Properties predicted by machine learning for possibly hypothetical materials (not simulated directly)

Task: estimate the ML-r2SCAN with HSE06 band edges result for Pt/c-BN(110) (remark: this method failed a lab check).
Answer: electron barrier 3.2 eV

Q: What does ML-r2SCAN give for orthorhombic Fe16 Mg6 Ti5 Y6 Zn3 (space group Cmcm, orthorhombic)?
A: The formation energy is 0.0 eV per atom.

Q: What does ML-r2SCAN give for LaV on amorphous HfO2 (remark: a learned potential made the glass; this method failed a lab check)?
A: The effective work function is 3.3 eV.

Q: What does ML-HSE06, on the structure from r2SCAN give for tetragonal O26 Pb7 Zr6 (space group P-421m, tetragonal)?
A: The electronic permittivity in HSE06 is 5.0.

Q: What does ML-r2SCANh give for Cs2H2P2O7 (space group I4mm)?
A: The electronic permittivity is 2.3.

Task: estimate the ML-r2SCAN result for VSn2/β-Ga2O3(001).
Answer: interface energy 0.9 J/m²

Task: estimate the ML model of a dielectric-dependent hybrid+SOC result for the interface of Sr0.5Pb0.5TiO3 with NaNbO3, pseudomorphic on LaScO3(001) (remark: this method failed a lab check).
Answer: electron barrier from the first layer into the second -0.3 eV

Q: What does ML-r2SCAN give for YNi2Ti9 (space group I41/amd)?
A: The plasma frequency is 1.5 eV.

Q: What does ML-r2SCAN give for ScInAl4 (space group I4/mmm)?
A: The resistivity at 300 K is 12 μΩ cm.

Q: What does ML-r2SCAN give for the (121) surface of Sn3Os15Pt2O40 (space group P-1)?
A: The work function is 5.6 eV.

Q: What does ML-r2SCAN give for monoclinic B6 Be2 O14 W1 (space group Cm, monoclinic)?
A: The shear modulus is 123 GPa.

Q: What does an ML model of the study of a defect (r2SCAN, against HSE06's band edges) give for Se at an interstitial site in orthorhombic bismuth tungstate (Bi2WO6) (space group Aea2, orthorhombic) (remark: further charges may be stable)?
A: The defect's formation energy in mid-gap, under the growth that favours it is 2.3 eV.